YMgIrPd [F-43m]
functional: ML-r2SCAN
abs. cross section per particle volume (small sphere in water, 400–700 nm): 26 μm²/μm³

ZrMn4B (zirconium manganese boride) [P6/mmm]
functional: ML-r2SCAN
luminous transmittance T_lum for a 10 nm thin film: 20 %